Estimates from a network trained on simulations for real and hypothetical materials

BiIn$_7$Sb$_2$Te$_6$ [C2] was studied in ML-r²SCAN with spin–orbit coupling, where its conduction band spin-splitting energy equals 12.1 meV.